Machine-learning estimates, not calculations

tetragonal LaOF(001) covered by orthorhombic Ru5Si3(010)
functional: estimated r2SCAN+rVV10
remark: this method failed a lab check: work of separation
work of separation (WoS): 1.21 J/m2

orthorhombic Pd3S(001) covered by fcc Pd(111)
functional: estimated r2SCAN+rVV10
work of separation (WoS): 2.61 J/m2

hexagonal WS2(0001) covered by tetragonal TaO2(100)
functional: estimated r2SCAN+rVV10
remark: this method failed a lab check: work of separation
work of separation (WoS): 0.23 J/m2

Pb(001)/InTaO4(010)
functional: estimated r2SCAN+rVV10
remark: this method failed a lab check: a work of adhesion's change between two substrates
interfacial cleavage energy: 0.63 J/m2